Q: What does ML-GW (G0W0 from r2SCAN) give for SrMg3Te4 (P63mc, #186)?
A: The predicted VBM–CBM gap is 3.69 eV.

Q: What does ML-r2SCAN+rVV10 with HSE06 band edges give for monolayer MoS2 on W(100) (remark: this method failed a lab check)?
A: The Φ_Bn is 0.82 eV.

Q: What does ML-G0W0 with spin-orbit coupling give for Ba3AlN3 (P3m1, #156)?
A: The predicted VBM–CBM gap is 1.43 eV.

Task: estimate the ML-r²SCAN result for K5(PO4)I2 (Amm2, #38).
Answer: effective mass of a hole (m*_h) 4.5 m_0

Task: estimate the ML-r2SCAN+rVV10 result for C13H14BrNO (P21, #4).
Answer: effective mass of a hole (m*_h) 8.5 m_0

Task: estimate the ML-r²SCAN result for a dilute Sc solute in Mo (Im-3m).
Answer: impurity solution energy relative to its pure element -0.13 eV

Q: What does ML-r²SCAN give for Tc in Cu at 400 K?
A: The free energy of solute segregation to grain boundaries is -0.31 eV.

Q: What does ML-r2SCAN with HSE06 band edges give for ZrRuSi/germanium(110) (remark: this method failed a lab check)?
A: The Φ_Bn is 0.46 eV.

Q: What does an ML model of a dielectric-dependent hybrid + SOC give for Ba0.5Ca0.5TiO3/BiSc0.25In0.75O3 on KNbO3(001) (remark: this method failed a lab check)?
A: The valence band offset of Ba0.5Ca0.5TiO3 with respect to BiSc0.25In0.75O3 is -0.74 eV.

Q: What does ML-r2SCAN with HSE06 band edges give for antisite N on the H sublattice (NH) in C4H4N2 (P21/c, #14) (remark: further charges may be stable)?
A: The E(1-/0) - E_VBM is 3.61 eV.

Q: What does ML-r2SCAN+rVV10 with HSE06 band edges give for Te on Mg's site in Mg2TeSe (I-42d) (remark: further charges may be stable)?
A: The E(0/1+) - E_VBM is 0.99 eV.

Q: What does ML-r²SCAN give for CaNiRhGa2 (I-4m2, #119)?
A: The ω_p is 4.56 eV.

Task: estimate the ML-r²SCAN result for Ti2Ni3Rh3 (Pmmm, #47).
Answer: predicted VBM–CBM gap 0.00 eV

Task: estimate the ML-r²SCAN result for CaY4Si3O13 (P63, #173).
Answer: G 63 GPa

Q: What does ML-r²SCAN give for Cu2MgRhSe2S2 (Fmm2) (remark: without LO-TO splitting)?
A: The highest optical phonon frequency at Γ is 354 cm^-1.

Q: What does ML-r2SCAN+rVV10 give for a neutral vacant I site (VI) in CsAuI2Cl (I4/mmm, #139) (I-rich regime)?
A: The ΔE_f is 1.17 eV.

Task: estimate the ML-GW (G0W0 from r2SCAN) result for dysprosium(III) selenide (Pnma, #62) (remark: 4f levels left out).
Answer: predicted VBM–CBM gap 1.36 eV

Task: estimate the ML-r2SCAN+rVV10 result for amorphous Hf41Zr35B15Mo9 oxide (remark: a learned potential made the glass).
Answer: Young modulus 119 GPa

Q: What does ML-r2SCANh give for LuCu2YSe2S2 (C2, #5)?
A: The static dielectric constant is 13.9.

Q: What does ML-r²SCAN give for amorphous P2O5–Sc2O3 (85 mol% P2O5, 15 mol% Sc2O3) (remark: a learned potential made the glass)?
A: The static dielectric constant ε_0 is 5.64.

Q: What does ML-r²SCAN give for Hf4PtSi5 (Pmmn, #59)?
A: The intrinsic resistivity at 300 K is 38.3 micro-ohm cm.

Q: What does ML-r2SCAN+rVV10 with HSE06 band edges give for the niobium(100)/bismuth telluride (0001) interface (remark: this method failed a lab check)?
A: The Φ_Bn is -0.51 eV.

Q: What does ML-DD-RSH-CAM give for a vacant F site (VF) in BaAs2F12 (P-1, #2) (remark: further charges may be stable)?
A: The E(0/1+) - E_VBM is 8.06 eV.

Q: What does ML-r²SCAN give for Mo3Si on AlSb(001)?
A: The interface energy per unit area is 1.54 J m⁻².